Estimates, from a fitted model

ML-estimated C33 [GPa]
BiHfBrO3 is 105
V13Ga4Si3C18 is 425
SmPH2S5 is 48.3
Ti2Ni2SmC is 220
Ag0.7C0.3 is 169
Mg0.029Hf0.029Ga0.0942Al0.8478N is 343
Al3Sc5 is 129
MnGe2 is 200
HfCaF6 is 122
MnScSbO6 is 293
Fe3YCa2O8 is 234
Bi3Ba4P is 58
Ga0.1Gd0.9 is 67
AlYS3 is 124